A fitted model's guesses for real and hypothetical materials (not simulated directly):

ML-r2SCAN, quasi-harmonic to first order run on Mn4Ga4Si12Ge7Ir7 in P-4m2, no. 115 finished: r2SCAN-calculated average linear thermal expansivity at T = 300 K = 8.8 10⁻⁶/K
ML-DFT (r2SCAN) run on Gd3AlO6 in Cmc21 finished: average linear thermal expansion coefficient at 300 K = 8.4 10⁻⁶/K
ML-DFT (r2SCAN) run on SrNi2IrGa4 in R-3m, no. 166 finished: average linear thermal expansion coefficient at 300 K = 13.4 10⁻⁶/K
ML-r2SCAN, quasi-harmonic to first order run on La2ScPd4Ga3 in P-4m2, no. 115 finished: r2SCAN-calculated average linear thermal expansivity at T = 300 K = 12.6 10⁻⁶/K
ML-r2SCAN, quasi-harmonic to first order run on BaSrF4 in I4_1/amd, no. 141 finished: r2SCAN-calculated average linear thermal expansivity at T = 300 K = 18.2 10⁻⁶/K
ML-r2SCAN, quasi-harmonic to first order run on GaF3N2 in P63/mmc finished: r2SCAN-calculated average linear thermal expansivity at T = 300 K = 24.9 10⁻⁶/K
ML-r2SCAN, quasi-harmonic to first order run on Pd4Au2Hg2Sb in Cmmm, no. 65 finished: r2SCAN-calculated average linear thermal expansivity at T = 300 K = 19.0 10⁻⁶/K
ML-DFT (r2SCAN) run on Fe3Ge in Pmmn finished: average linear thermal expansion coefficient at 300 K = 14.7 10⁻⁶/K